Estimated by a model fitted to DFT

Q: What does estimated r²SCAN+rVV10 give for hexagonal Pd2Si(10-10) covered by cubic LaSn3(110)?
A: The work per unit area to separate the interface into two free surfaces is 2.4 J m⁻².

Task: estimate the estimated r²SCAN+rVV10 result for TiN(001) on ZrSiO4(101) (zircon structure) (remark: this method failed a lab check: a work of adhesion's change between two substrates).
Answer: reversible work per unit area to separate the interface into two free surfaces 1.26 J m⁻²

Q: What does estimated r²SCAN+rVV10 give for cubic InAs(110) covered by monoclinic ScTaO4(110)?
A: The work per unit area to separate the interface into two free surfaces is 0.5 J m⁻².

Q: What does estimated r²SCAN+rVV10 give for tetragonal V3B2(100) covered by hexagonal NbN(10-12)?
A: The work per unit area to separate the interface into two free surfaces is 7.69 J m⁻².

Q: What does estimated r²SCAN+rVV10 give for C2/c Pd5B2(100) on Cmc21 Ge2ON2(100) (remark: this method failed a lab check: work of separation)?
A: The work per unit area to separate the interface into two free surfaces is 3.03 J m⁻².

Task: estimate the estimated r²SCAN+rVV10 result for cubic V(110) covered by tetragonal NbPd3(101).
Answer: work per unit area to separate the interface into two free surfaces 4.48 J m⁻²

Task: estimate the estimated r²SCAN+rVV10 result for orthorhombic Rh2O3(001) covered by tetragonal CuBS2(101).
Answer: work per unit area to separate the interface into two free surfaces 1.54 J m⁻²

Q: What does estimated r²SCAN+rVV10 give for tetragonal Nb4O5(101) covered by cubic Na(110)?
A: The work per unit area to separate the interface into two free surfaces is 1.2 J m⁻².